These notes report only estimates from a machine-learned model of what the named methods would give, not calculations or measurements. Some random noise has been added.

Evaluating the segregation energy (minimum dopant energy over interface sites minus its energy within the semiconductor) for sulfur substituting for Ge at the interface of Ge(100) with an overlayer of YSi (remark: an idealized interface) with ML-predicted r2SCAN meta-GGA gives -3.63 eV.
The short answer is that the ML-predicted HSE06 hybrid DFT binding energy (positive if they attract) (between neutral defects) for a defect pair of a C monovacancy and a Cr-on-Si substitution in 3C-SiC is 2.71 eV.
With ML-predicted HSE06 hybrid DFT, the binding energy of the complex (isolated defects minus complex) for neutral pair from neutral constituents for chromium incorporated on the silicon sublattice adjacent to antimony incorporated on the germanium sublattice in zinc-blende SiGe (F-43m, #216, modeled as an ordered alloy) is 1.3 eV.
The ML-predicted r2SCAN meta-GGA result for the interface segregation energy of an extra zirconium atom between lattice sites sitting between the La<sub>2</sub>Ni<sub>3</sub> film and the Si(100) surface (remark: an idealized interface) is -2.60 eV.
We consider Co(0001) on TiN(110) with 7.9e14 nitrogen atoms per square centimetre trapped beneath the film (remark: this method has passed no lab check, and failed one on pairs that react), for which the ML-predicted r²SCAN+rVV10 separation energy per unit area (after relaxation, impurity kept on the side that minimizes the energy) is about 2.5 J m⁻².
Here the work of separation (relaxed separated slabs minus the joined interface, per unit area, with the impurity on its preferred side) for AgMg(110)/MoB<sub>2</sub>(10-14) with a sheet density of 8.6e14 phosphorus atoms per cm² between film and substrate (remark: not checked against measurements) is given by ML-predicted r2SCAN meta-GGA as 1.4 J m⁻².
In the case of the dopant-decorated vacancy SbAsV in diamond-cubic germanium (Fd-3m) (remark: all defects neutral), the overall binding energy from ML-predicted HSE06 hybrid DFT is about 3.7 eV.
For the relaxed separation energy per unit area of Pb(001)/Si-ended Mo<sub>3</sub>Si(110) with sulfur at a dose of 6.0e14 cm^-2 between film and substrate (remark: not checked against measurements), ML-predicted r2SCAN meta-GGA yields 0.14 J m⁻².
[ML-predicted r2SCAN meta-GGA] The interface segregation energy for the Mo/Ge(100) interface with a single carbon interstitial (remark: an idealized interface) is -1.4 eV.
System: Ge containing an extra nitrogen atom between lattice sites attached to a vacant site bordered by three Mg in substitutional positions (remark: all defects neutral); functional: ML-predicted HSE06 hybrid DFT; stepwise interstitial binding energy: 4.4 eV.
For one germanium atom in place of a host Si atom located at the Si(110)/PdGa<sub>5</sub> boundary (remark: an idealized interface), we find the ML-predicted r2SCAN meta-GGA best-site segregation energy (interface minus semiconductor interior) to be 0.1 eV.
With the ML-predicted r²SCAN+rVV10 functional, the relaxed adhesion energy (work per area to split the interface, minimized over which surface keeps the impurity) for Al<sub>3</sub>Sc(111) on C54-type TiSi<sub>2</sub>(111) with 5.9e14 chromium atoms per square centimetre where the two meet (remark: this method has passed no lab check, and failed one on pairs that react) works out to 2.96 J m⁻².
